Surrogate-model predictions

| compound | symmetry | case | functional | remark | result |
|---|---|---|---|---|---|
| β-Ga2O3 | C2/m | Al on Ga's site next to Si on O's site | surrogate HSE06 hybrid DFT | shallow levels aren't counted | acceptor level (0/-1) above Ev 3.58 eV |
| β-Si₃N₄ | - | Nb diffusing interstitially, q = 0 | estimated r2SCAN meta-GGA | - | migration barrier 0.96 eV |
| θ-Al2O3 | C2/m | Ga on Al's site next to Li on Al's site | ML-HSE06 hybrid DFT | - | pairing energy (Fermi level at the conduction band minimum, positive = bound) -0.02 eV |
| monoclinic ZrO₂ | P2₁/c, No. 14 | Nb(Zr)-Zr(O) associate | ML-predicted HSE06 hybrid DFT | - | pairing energy ((Nb(Zr)-Zr(O))⁻³ formed from Nb(Zr)⁻¹ + Zr(O)⁻², positive = bound) 0.97 eV |
| monoclinic ordered Hf₀.₅Zr₀.₅O₂ | Pc, No. 7 | Ta(Hf)-Ta(Hf) associate, ordered alloy structure | ML-HSE06 hybrid DFT | shallow levels aren't counted | double acceptor level (-1/-2) below Ec 0.52 eV |
| cubic BAs | - | Ag(B)-C(B) associate | surrogate HSE06 hybrid DFT | shallow levels aren't counted | acceptor level (0/-1) below Ec 0.97 eV |
| GeO2 | P42/mnm | N migration by the vacancy mechanism, rutile, on O's site, paired with a vacancy of O, charge -1 | ML-r2SCAN meta-GGA | - | migration barrier 3.65 eV |
| GaN | - | La(Ga)-Gaᵢ associate | ML-predicted HSE06 hybrid DFT | shallow levels aren't counted | transition level (+1/-1) above Ev 3.17 eV |
| baddeleyite-type HfO₂ | - | V(Hf)-Niᵢ associate | ML-estimated HSE06 hybrid DFT | - | pairing energy ((V(Hf)-Niᵢ)⁺² formed from V(Hf)⁰ + Niᵢ⁺², positive = bound) 2.57 eV |
| 4H-SiC | - | Cl(C)-N(C) associate | ML-predicted HSE06 hybrid DFT | shallow levels aren't counted | triple donor level (+3/+2) above Ev 1.57 eV |
| ZnO | - | Ru diffusing interstitially, q = +1 | estimated r2SCAN meta-GGA | - | migration barrier 1 eV |
| AlN | - | Fe(Al)-V(N) associate | estimated HSE06 hybrid DFT | shallow levels aren't counted | double acceptor level (-1/-2) above Ev 5.07 eV |
| monoclinic InGaZnO₄ | P2/m, No. 10 | Nb(In)-Fᵢ associate, ordered alloy structure | surrogate HSE06 hybrid DFT | - | pairing energy ((Nb(In)-Fᵢ)⁺² formed from Nb(In)⁺² + Fᵢ⁰, positive = bound) 0.24 eV |
| zinc-blende GaAs | F-43m | vacancy of Ga next to interstitial Mn | ML-estimated HSE06 hybrid DFT | - | pairing energy ((V(Ga)-Mnᵢ)⁻² formed from V(Ga)⁻³ + Mnᵢ⁺¹, positive = bound) 1.96 eV |
| low quartz (SiO₂) | - | Beᵢ-Naᵢ associate | surrogate HSE06 hybrid DFT | shallow levels aren't counted | transition level (+3/+1) above Ev 3.75 eV |
| Si | - | Ga diffusing interstitially, q = 0 | ML-r2SCAN meta-GGA | - | migration barrier 1.35 eV |
| zircon (ZrSiO₄) | - | C(Zr)-V(Zr) associate | surrogate HSE06 hybrid DFT | shallow levels aren't counted | transition level (-4/-6) above Ev 5.86 eV |
| wurtzite BeO | - | P–vacancy pair moving on the Be sublattice, q = -1 | estimated HSE06 hybrid DFT | - | migration barrier 2.58 eV |
| hexagonal La₂O₃ | P3̄m1, No. 164 | C(La)-Y(La) associate | surrogate HSE06 hybrid DFT | - | pairing energy ((C(La)-Y(La))⁺¹ formed from C(La)⁺¹ + Y(La)⁰, positive = bound) 0.38 eV |
| c-BN | - | C(N)-Mo(B) associate | estimated HSE06 hybrid DFT | - | pairing energy ((C(N)-Mo(B))⁰ formed from C(N)⁻¹ + Mo(B)⁺¹, positive = bound) 1.47 eV |